amorphous Nb27Se68S5 by ML-r2SCAN+rVV10 (remark: a learned potential made the glass) → dens. 4.62 g/cm3
Ba$_{3}$Sr$_{3}$Y$_{2}$Ir$_{2}$S$_{12}$ (P2$_{1}$/c) by ML-r2SCAN → G 31.7 GPa
AgCuNbO$_{4}$ (I$\bar{4}$) by ML-r2SCAN → effective hole mass 4.5 m0
monolayer α-In2Se3 (octahedral In down) on V(110) by ML-r2SCAN+rVV10 → unrelaxed W$_{sep}$ 6.05 J/m2
MoSSe monolayer (S side down) supported on Au(100) by ML-r2SCAN+rVV10 → unrelaxed W$_{sep}$ 0.76 J/m2
WSSe monolayer (S side down) supported on Ag(111) by ML-r2SCAN+rVV10 with HSE06 band edges (remark: this method failed a lab check) → Schottky barrier height for electrons 0.33 eV
a-Sb$_{29}$Se$_{51}$Te$_{20}$ by ML-r2SCAN+rVV10 (remark: a learned potential made the glass) → dens. 5.33 g/cm3
Sr$_{2}$Ca(GaO$_{3}$)$_{2}$ (C2/c) by ML-HSE06 → estimated band gap 4.60 eV